La3Mg5Al9Si6Pd6 (space group I-4m2); ML-r²SCAN; hyperbolic bandwidth: 0.000 eV
Sc5Co4Al (space group P4/mmm); ML-r²SCAN; hyperbolic bandwidth: 0.000 eV
BaNi4Ga6 (space group P-6m2); ML-r²SCAN; hyperbolic bandwidth: 0.000 eV
Fe4Cu5Ag (space group P4/mmm); ML-r²SCAN; hyperbolic bandwidth: 0.000 eV